# ML estimates for possibly hypothetical materials (not calculations)

According to ML-r2SCAN+U, Ca3BCr2Ta2O12 (space group P1) has a predicted VBM–CBM gap of 1.03 eV.

At the ML-r2SCAN+U level, YCrO3 (space group R3c) (at 300 K) shows a lattice thermal conductivity κ_l in the absence of isotopic disorder of 8.8 W/m·K.

At the ML-r2SCAN+rVV10 level, Mg2Y3Fr3GeS10 (space group P-1) shows a predicted VBM–CBM gap of 2.30 eV.

At the ML-DFT (r2SCAN) level, a (001)-oriented Co3PrP2 surface (space group Pmmn) shows a work function Φ of 2.42 eV.

At the ML-hybrid DFT (HSE06) level, Ba3AsN (space group Imma) shows an electronic contribution to the dielectric constant of 7.76.

According to ML-r2SCAN+rVV10, a (010)-oriented SnSc2Y3TeS4 surface (space group Pmc2_1) has a surface energy γ of 0.74 J/m².

At the ML-DFT (r2SCAN) level, a (201)-oriented CuBaP surface (space group P2_13) shows a ΔE_H* (r2SCAN) of -0.41 eV.

According to ML-r2SCAN with HSE06's shift, a-Ti19Se43S38 (remark: a learned potential made the glass; this method failed a lab check) has a predicted E_g (Tauc) of 1.48 eV.

At the ML-DFT (r2SCAN) level, Ta2Ni9Au (space group P4/mmm) shows a heat of formation of -0.21 eV per atom.

According to ML-r2SCAN+rVV10, Sn4MnTe5 (space group I4) (absolute temperature 300 K) has a lattice thermal conductivity κ_l in the absence of isotopic disorder of 1.24 W/m·K.

At the ML-DFT (r2SCAN) level, Rb3La2PuO6 (space group C2/m) (remark: without LO-TO splitting) shows a highest-frequency Γ mode without LO–TO splitting of 460 cm^-1.

At the ML-r2SCAN+rVV10 with HSE06 band edges level, K2S(110) [Fm-3m] grown on MgO(100) [Fm-3m] shows a valence band offset of K2S with respect to MgO of 1.18 eV.

According to ML-DFT (r2SCAN), Ca and Cu on each other's sites in infinite-layer CuCaO2 (charge: 0) has a ΔE for site exchange of a nearby atom pair of 2.85 eV.

At the ML-hybrid DFT (HSE06) level, PbZnSr2O6 (space group C2/m) shows a predicted VBM–CBM gap of 1.01 eV.

At the ML-RPBE level, the (10-2) surface of NpGa3Si2B6Rh20 (space group P1) shows a DFT (RPBE) adsorption energy for H* of -0.53 eV.

According to ML-r2SCAN+rVV10, CdSi7As2 (space group I-4m2) has a heat of formation of 0.01 eV per atom.

According to ML-r2SCAN and r2SCAN+rVV10, SnLi3Fr2As2P7 (space group P2_1/c) has a static relative permittivity of 9.8.

At the ML model of the study of adsorption in HSE06 (starting from r2SCAN's structures) level, the (101) surface of Sr2IrO5 (space group Pnma) shows an E_ads(S) from HSE06 of 0.18 eV.

According to ML-r2SCAN+rVV10 with HSE06 band edges, Co substituting for Si in SmCsSiS4 (space group P2_12_12_1) (remark: further charges may be stable; 4f levels left out) has an acceptor ionization energy (-1/0) of 1.42 eV.

According to ML-r2SCAN+rVV10 with HSE06 band edges, an Ir(100) [Fm-3m] contact on Pb2ZrTiO6(110) [I4mm] [perovskite (100)] (remark: this method failed a lab check) has a φ_Bn of 1.38 eV.

According to ML-DFT (r2SCAN), AlNa2K3Ge2Te8 (space group C2) has a direction-averaged phonon thermal conductivity of the isotopically pure crystal at 300 K from the Boltzmann transport equation with r2SCAN of 0.307 W/m·K.

According to ML-r2SCANh, Hf3Ca5Se11 (space group P-1) has a static relative permittivity of 19.4.

At the ML-r2SCAN+rVV10 level, Pt(111) [Fm-3m] grown on Ba2Bi2O5(10-1) [P2_1/c] (remark: this method failed a lab check) shows a W_sep of 1.11 J/m².

According to ML-r2SCAN+rVV10, a (010)-oriented ZrYAsS5 surface (space group P2_1/c) (from the bulk band edges) has an ionisation energy of 6.32 eV.

At the ML-DFT (r2SCAN) level, CoH4Br3N (space group Cm) shows a heat of formation of -0.55 eV per atom.

According to ML-r2SCAN+rVV10, TiTe2(0001) [P-3m1] grown on RbTbSe2(0001) [R-3m] (remark: this method failed a lab check) has a W_sep of 0.34 J/m².

At the ML-r2SCAN+rVV10 level, K2ZrTeSe2 (space group Cmcm) shows a hole effective mass m_p* of 0.56 m₀.

According to ML-r2SCAN with HSE06 band edges, the interface between Ta2AlC and Si(110), with segregated Pd (remark: this method failed a lab check) has a φ_Bn of 0.45 eV.

At the ML-DFT (r2SCAN) level, Be2Si5O12 (space group Ima2) shows an electronic contribution to the dielectric constant of 2.24.

At the ML-DD-RSH-CAM level, Sb substituting for Ge in ordered Ge0.5Si0.5S2 (space group I-4) (remark: further charges may be stable) shows a (0/+1) level relative to the valence band maximum of 2.38 eV.

According to ML-DFT (r2SCAN), Ir2La2Si2N (space group C2/m) has a heat of formation of -1.13 eV per atom.

At the ML-DFT (r2SCAN) level, a neutral B vacancy defect in NiLuB3 (space group Cmcm) (B-rich conditions) shows a defect formation energy of 1.73 eV.